Machine-learning estimates, not calculations

formula; functional; remark; result
LaCuO3(01-12) [R-3c] grown on calcium manganite (010) [Pnma]; ML-predicted r2SCAN+rVV10; this method failed a lab check: work of separation; interface separation energy 3.74 J/m²
Nb5N6(0001) [P6_3/mcm] grown on YAg(111) [Pm-3m]; ML-predicted r2SCAN+rVV10; -; interface separation energy 3.3 J/m²
YGe3(021) [Cmcm] grown on aluminum diboride (0001) [P6/mmm]; ML-predicted r2SCAN+rVV10; -; interface separation energy 1.89 J/m²
rubidium hexachloroplatinate (100) [Fm-3m] grown on boron arsenide (110) [F-43m]; ML-predicted r2SCAN+rVV10; -; interface separation energy 0.19 J/m²
HoRh(100) [Pm-3m] grown on Mo3Te4(10-11) [R-3]; ML-predicted r2SCAN+rVV10; -; interface separation energy 2.36 J/m²
iridium oxide (100) (rutile structure)–antimony(0001) interface; ML-predicted r2SCAN+rVV10; this method has passed no lab check, and failed one on pairs that react; work of interfacial separation per unit area 1.33 J/m²
P63/mmc V2AlC(0001) on Fm-3m ThSe(100); ML-predicted r2SCAN+rVV10; -; interface separation energy 2.5 J/m²
Im-3m K(111) on P63/mmc LiNbO2(0001); ML-predicted r2SCAN+rVV10; this method failed a lab check: work of separation; interface separation energy 0.38 J/m²
zinc chloride (010) [Pna2_1] grown on potassium chloride (110) [Fm-3m]; ML-predicted r2SCAN+rVV10; -; interface separation energy 0.54 J/m²
Pnma Sb2S3(101) on P-3m1 CaI2(0001); ML-predicted r2SCAN+rVV10; -; interface separation energy 0.16 J/m²
Fm-3m CaSe(100) on P212121 KAs(001); ML-predicted r2SCAN+rVV10; -; interface separation energy 0.31 J/m²
dimolybdenum boride (001) [I4/mcm] grown on nickel disilicide (110) [Fm-3m]; ML-predicted r2SCAN+rVV10; -; interface separation energy 4.26 J/m²
tantalum digermanide (0001) [P6_222] grown on RuGa2(001) [Fddd]; ML-predicted r2SCAN+rVV10; this method failed a lab check: work of separation; interface separation energy 3.78 J/m²
tantalum hemicarbide (0001) [P-3m1] grown on lead(100) [Fm-3m]; ML-predicted r2SCAN+rVV10; -; interface separation energy 2.55 J/m²
hafnium dihydride (101) [I4/mmm] grown on dinickel silicide (100) [Pnma]; ML-predicted r2SCAN+rVV10; -; interface separation energy 3.16 J/m²
P6/mmm ScB2(11-20) on P63/mmc Ru(0001); ML-predicted r2SCAN+rVV10; -; interface separation energy 4.56 J/m²
YPt2(110) [Fd-3m] grown on cadmium diphosphide (100) [Pna2_1]; ML-predicted r2SCAN+rVV10; this method failed a lab check: work of separation; interface separation energy 2.05 J/m²
sodium(111) [Im-3m] grown on molybdenum diselenide (0001) [P6_3/mmc]; ML-predicted r2SCAN+rVV10; this method failed a lab check: work of separation; interface separation energy 0.7 J/m²
V3Ge(100) [Pm-3n] grown on terbium monotelluride (100) [Fm-3m]; ML-predicted r2SCAN+rVV10; -; interface separation energy 1.72 J/m²
barium hexafluorotitanate (01-12) [R-3m] grown on tellurium dioxide (100) [P4_12_12]; ML-predicted r2SCAN+rVV10; -; interface separation energy 0.47 J/m²
dititanium oxide (01-11) [P-3m1] grown on strontium pyroborate (001) [P2_1/c]; ML-predicted r2SCAN+rVV10; this method failed a lab check: work of separation; interface separation energy 1.21 J/m²
tungsten carbide (10-10) [P-6m2] grown on Pt2B(10-10) [P6_3/mmc]; ML-predicted r2SCAN+rVV10; -; interface separation energy 3.79 J/m²
Cr(110) on ReB2(10−10) (rhenium diboride structure); ML-predicted r2SCAN+rVV10; this method has passed no lab check, and failed one on pairs that react; work of interfacial separation per unit area 5.34 J/m²
Fm-3m PbTe(110) on I41/amd Mg2NF(101); ML-predicted r2SCAN+rVV10; -; interface separation energy 0.57 J/m²